## SiAl3S6 (P-31m), (0001) surface plane
an ML model of the study of adsorption in HSE06+D4 (starting from r2SCAN's structures) results
ΔE_H* (HSE06+D4): 0.99 eV

## Sr2PdGe2O7 (P-42_1m), (0 0 1) surface plane
an ML model of the study of adsorption in HSE06 (starting from r2SCAN's structures) results
adsorption energy E_ads of CO calculated with the HSE06 hybrid functional: -0.42 eV

## Sc4GeTe4 (I4/m), (1 0 0) surface plane
ML-RPBE results
ΔE_O (RPBE): -1.04 eV

## AcSi3 (R-3m), (01-18) surface plane
ML-RPBE results
RPBE-calculated adsorption energy E_ads for CO: -0.53 eV